Estimated by a model fitted to DFT

{"formula": "B2 PrMg (100) covered by B20 PdGa (100)", "xc": "estimated r2SCAN+rVV10", "work of separation W_sep [J/m^2]": 2.5}
{"formula": "MoB2 (01−12)–Pt (001) interface", "xc": "estimated r2SCAN+rVV10", "remark": "this method has passed no lab check, and failed one on pairs that react", "work of separation W_sep [J/m^2]": 4.5}
{"formula": "orthorhombic YF3 (101) covered by tetragonal TeO2 (110)", "xc": "estimated r2SCAN+rVV10", "work of separation W_sep [J/m^2]": 0.4}
{"formula": "orthorhombic PbCl2 (001) covered by trigonal CaCd2P2 (10-11)", "xc": "estimated r2SCAN+rVV10", "work of separation W_sep [J/m^2]": 0.5}
{"formula": "Fm-3m GdSb(100) on Fm-3m Pd(110)", "xc": "estimated r2SCAN+rVV10", "work of separation W_sep [J/m^2]": 3.1}
{"formula": "RhSi (110)–Ta (110) interface", "xc": "estimated r2SCAN+rVV10", "remark": "this method has passed no lab check, and failed one on pairs that react", "work of separation W_sep [J/m^2]": 4.2}
{"formula": "VB (101)–Mg (0001) interface", "xc": "estimated r2SCAN+rVV10", "remark": "this method has passed no lab check, and failed one on pairs that react", "work of separation W_sep [J/m^2]": 2.4}
{"formula": "bcc Cr (110) covered by γ′-Cu3Al (100)", "xc": "estimated r2SCAN+rVV10", "work of separation W_sep [J/m^2]": 3.6}
{"formula": "cubic Fe4N (100) covered by orthorhombic Y4C5 (100)", "xc": "estimated r2SCAN+rVV10", "work of separation W_sep [J/m^2]": 2.3}
{"formula": "Pn-3m Ag2O(100) on P-31m CdAs2O6(10-12)", "xc": "estimated r2SCAN+rVV10", "work of separation W_sep [J/m^2]": 1.7}
{"formula": "W-terminated W2B (001)–Al (111) interface", "xc": "estimated r2SCAN+rVV10", "remark": "this method has passed no lab check, and failed one on pairs that react", "work of separation W_sep [J/m^2]": 4.4}
{"formula": "orthorhombic Ti6Ge5 (010) covered by hexagonal Ti2AlC (0001)", "xc": "estimated r2SCAN+rVV10", "work of separation W_sep [J/m^2]": 4}
{"formula": "cubic SrMg (111) covered by fcc Pd (111)", "xc": "estimated r2SCAN+rVV10", "work of separation W_sep [J/m^2]": 3.3}
{"formula": "L21 Co2FeAl (110) covered by fluorite-type PtIn2 (111)", "xc": "estimated r2SCAN+rVV10", "work of separation W_sep [J/m^2]": 2.2}
{"formula": "hexagonal Ho (10-10) covered by MAX-phase V2GaC (0001)", "xc": "estimated r2SCAN+rVV10", "work of separation W_sep [J/m^2]": 3.4}
{"formula": "orthorhombic GeSe (001) covered by tetragonal BiOF (001)", "xc": "estimated r2SCAN+rVV10", "work of separation W_sep [J/m^2]": 0.2}
{"formula": "L12 Ni3Si (111) covered by cubic ZrC (100)", "xc": "estimated r2SCAN+rVV10", "work of separation W_sep [J/m^2]": 2.9}
{"formula": "Al-terminated Ti2AlC (0001)–Pt (001) interface", "xc": "estimated r2SCAN+rVV10", "remark": "this method has passed no lab check, and failed one on pairs that react", "work of separation W_sep [J/m^2]": 5.7}
{"formula": "β-YSF (0001) covered by trigonal SrZn2P2 (0001)", "xc": "estimated r2SCAN+rVV10", "work of separation W_sep [J/m^2]": 0.8}
{"formula": "hexagonal BaAg5 (10-10) covered by tetragonal Mn2Au (110)", "xc": "estimated r2SCAN+rVV10", "work of separation W_sep [J/m^2]": 1.8}
{"formula": "zircon-type NbBO4 (100) covered by hexagonal Ho (0001)", "xc": "estimated r2SCAN+rVV10", "remark": "this method failed a lab check: work of separation", "work of separation W_sep [J/m^2]": 3.2}
{"formula": "Pm-3m ScAl3(111) on Cmcm Zr3AlN(001)", "xc": "estimated r2SCAN+rVV10", "work of separation W_sep [J/m^2]": 2.5}
{"formula": "I4/mmm TiGa3(001) on Fm-3m YSb(100)", "xc": "estimated r2SCAN+rVV10", "work of separation W_sep [J/m^2]": 1.6}
{"formula": "monoclinic Y2SiO5 (10-1) covered by hexagonal ScB2 (10-11)", "xc": "estimated r2SCAN+rVV10", "remark": "this method failed a lab check: work of separation", "work of separation W_sep [J/m^2]": 1.6}